The (110) surface of Zn4TeSe3 (P-43m) was studied in ML-r2SCAN meta-GGA, where its surface energy per unit area equals 0.4 J m-2. Within ML-HSE06 hybrid DFT, Ba$_4$Ge$_4$Se$_7$S (P2$_1$/m) is found to have an estimated E$_g$ of 2.0 eV. Within ML-HSE06+SOC, InAs/AlP0.25Sb0.75 on InAs(001) (remark: this method failed a lab check) is found to have a valence-band edge of InAs above that of AlP$_{0.25}$Sb$_{0.75}$ of -0.1 eV. $\mathrm{V_{Cu}}^{0}$ in Pt$_9$Cu$_3$Au$_5$ (P-62m) (under copper-rich conditions) was studied in ML-r2SCAN meta-GGA, where its formation enthalpy equals 1.0 eV.